Estimates, from a fitted model

ML-estimated in-plane lattice constant [Å]:
hexagonal Ta2Au [No. 191], 4.10
half-Heusler LiInSi, 6.31
cubic Al8Cu1.2Si10.8Sn0.57Ge33.34 [No. 223], 7.9
ReHCl [P4/nmm], 4.04
cubic HoH0.83O1.17 [No. 225], 4.74
hexagonal HfGd2 [No. 194], 3.94
hexagonal K3ScTe2O9 [No. 194], 5.98
cubic Ca0.08Co0.2Cu0.12Mg0.2Ni0.2OZn0.2 [No. 225], 4.79
trigonal Cu0.04Pd0.4Pt0.6Te2 [No. 164], 4.04
hexagonal Ba3LaB3O9 [No. 185], 9.8
hexagonal GaNi3Sb [No. 194], 4.15
cubic Se2P3H7NO13 [No. 198], 10.2
hexagonal Mo0.2Nb0.198B0.002Ta0.2Ti0.2W0.2Si2 [No. 180], 4.79
tetragonal Dy0.31Lu0.69VO4 [No. 141], 7.2
tetragonal CaGdCoO4 [No. 139], 3.76
cubic Sc12Se [No. 204], 8.5